These calculated values have been blurred a little, so none is exact

Task: estimate the approximate HSE06 result for substitutional O on the C site and Ge on the Si sublattice on neighbouring sites in 4H-SiC in P63mc.
Answer: binding energy for Ge_Si(0) + O_C(+1) → Ge_Si–O_C(+1) 0.36 eV